Properties predicted by machine learning for real and hypothetical materials (not first-principles results)

Fm-3m LaP(100) on a Fd-3m Ge(110) substrate, fit 2 | ML-r2SCAN+rVV10 with HSE06 band edges | band offset VBM(LaP) − VBM(Ge): -0.34 eV
YW4O12 [Fmmm] | ML-r2SCAN+U (remark: without LO-TO splitting) | ω_max(Γ): 888 cm^-1
MgHgSi2As4 [I-4], H(i) defect | an ML model of the study of a defect (r2SCAN, against HSE06's band edges) (remark: further charges may be stable) | defect formation enthalpy at mid-gap EF under the growth conditions most favourable to the defect: 1.46 eV
Ca2PtCu [P2_1/m] | ML-DFT (r2SCAN) (remark: without LO-TO splitting) | ω_max(Γ): 218 cm^-1
amorphous Ge0.81W0.19Ox | ML-DFT (r2SCAN) (remark: a learned potential made the glass) | DC dielectric constant: 6.34
amorphous As72Y28 oxynitride with 38% N | an ML model of a learned potential | mass per unit volume: 4.57 g/cc
LiNbSeGa [P6_3mc], (10-10) surface | ML-r2SCAN+rVV10 | surface formation energy: 0.87 J/m2
V5ReSi2 [P-4m2] | ML-DFT (r2SCAN) | bulk modulus B: 235 GPa
Mg2BeZn2Te5 [P4bm], (100) surface | an ML model of the study of adsorption in HSE06 (starting from r2SCAN+rVV10's structures) | Ead of O using HSE06: 0.74 eV
U4Ni4SnGe [P2/m] | ML-DFT (r2SCAN) | ΔHf: -0.32 eV atom⁻¹
Pa6Al7Si2C8 [Fm-3m] | ML-DFT (r2SCAN) | unscreened plasma frequency ωp from the r²SCAN functional: 2.00 eV
Hg2Sn2SbAs3 [C2] | ML-r2SCAN+rVV10 (remark: without LO-TO splitting) | ω_max(Γ): 222 cm^-1
BeAl4S7 [Cc] | ML-DFT (r2SCAN) (remark: without LO-TO splitting) | ω_max(Γ): 584 cm^-1
Si0.875Sn0.125/Si0.25Ge0.75 on a (001) Si0.65625Ge0.34375 substrate | ML-HSE06+SOC (remark: this method failed a lab check) | band offset VBM(Si0.875Sn0.125) − VBM(Si0.25Ge0.75): -0.29 eV
Ti7Pd9Sb9 [P6_3mc] | ML-DFT (r2SCAN) | bulk modulus B: 117 GPa
K2TcI4Cl2 [C2/m] | ML-r2SCAN+rVV10 | me*: 4.2 mₑ